Neither calculated nor measured, every value below is a machine-learned model's estimate of what the named method would find. Some random noise has been added.

In ML-predicted r2SCAN meta-GGA, the separation energy per unit area (after relaxation, impurity kept on the side that minimizes the energy) associated with an overlayer of In(101) on anti-anatase-structured Mo2N(100) with B impurities at 6.0e14 cm⁻² at the buried interface (remark: not checked against measurements) is 1.28 J m-2.
Method: ML-predicted HSE06 hybrid DFT; property: complex binding energy for neutral defects (> 0 is attractive); structure: the Ru–Ta complex (Ru_Si–Ta_i) in zinc-blende SiGe (ordered alloy structure); value: 1.8 eV.
The entry for an interstitial H atom attached to a vacancy with two Mg on neighbouring lattice sites in silicon records the ML-predicted HSE06 hybrid DFT neutral-interstitial binding energy as 2.4 eV.
ML-predicted HSE06 hybrid DFT puts the cumulative binding energy for a dopant-vacancy complex of composition SeC3V in Ge (remark: all defects neutral) at 2.9 eV.
Density functional theory with ML-predicted HSE06 hybrid DFT puts the E$_{bind}$ for neutral defects (positive means attraction) for a substitutional W impurity at the Ga site next to a substitutional Cu impurity at the Ga site ($\mathrm{W_{Ga}}$–$\mathrm{Cu_{Ga}}$) in alpha-gallium mononitride at about 1.2 eV.
We consider Be(0001) bonded to rock salt-structured KBr(110) with 3.9 atoms/nm² of S in between (remark: not checked against measurements), for which the ML-predicted r2SCAN meta-GGA relaxed interfacial work of separation is about 0.05 J m-2.
Based on ML-predicted r2SCAN meta-GGA, the film-substrate work of separation (including relaxation, with the impurity remaining on the surface where it is more stable) for the RuAl(110)/MnP-structured NiGe(011) stack with 8.4e14 C atoms per square centimetre between the layers (remark: not checked against measurements) is estimated at 1.62 J m-2.
Question: For Cl$_{Si}$-W$_{Si}$ in Si, what is the binding energy (positive if they attract) (between neutral defects) in ML-predicted HSE06 hybrid DFT? Answer: 2.4 eV.
The ML-predicted r2SCAN meta-GGA data give the relaxed work of separation for an overlayer of Fe(110) on rock salt-structured CaO(001) with C at 13.1 atoms per nm² at the buried interface (remark: not checked against measurements) as 0.4 J m-2.
The ML-predicted HSE06 hybrid DFT functional places the binding energy (positive if they attract) (between neutral defects) for a Ru dopant on a Sn site neighboring an O interstitial in rutile SnO2 (P42/mnm) at 0.2 eV.
